A fitted model's guesses for real and hypothetical materials (not calculations).

| Formula | Space group | Theory | abs((N_↑ − N_↓)/(N_↑ + N_↓)) at EF [%] |
|---|---|---|---|
| VMo4Ge3 | I4/mcm | ML-r2SCAN | 1.0 |